Approximate values: calculated results with some random noise added.

In approximate r2SCAN, the E(Si site, 2nd atomic layer of Si) − E(main interface site) associated with an interfacial Sb_Ge or Sb_Si defect in the Si0.5Ge0.5/Si(110) heterostructure (1.19×10¹⁴ per cm²) (remark: the alloy is an ordered stand-in) is about -0.01 eV.
Entry for substitutional S on the As or P site at the In0.5Ga0.5As/InP(001) heterointerface (1.43×10¹⁴ per cm²): approximate r2SCAN total energy with the impurity replacing P in the fourth atomic layer of InP minus that with it at the main interface site = about 0.00 eV.
We report the approximate r2SCAN energy with respect to the main interfacial site when replacing gallium in the first atomic layer of In0.5Ga0.5P for substitutional Sc on the Ga or In site at the In0.5Ga0.5P/GaAs(001) heterointerface (1.56×10¹⁴ per cm²) as 0.04 eV.
If approximate r2SCAN is used for lead occupying the germanium site at the interface of GaAs grown on (110)-oriented germanium (1.46×10¹⁴ per cm²), the resulting energy on the substitutional site in the first atomic layer of Ge relative to the main interface site is about 0.03 eV.
With approximate r2SCAN, the energy difference ΔE (Si site in the bulk-like region of Si0.5Ge0.5 minus main interfacial site) for an interfacial Se_Ge or Se_Si defect in the Si0.5Ge0.5/Si(111) heterostructure (1.95×10¹⁴ per cm²) (remark: the alloy is an ordered stand-in) is about 0.16 eV.
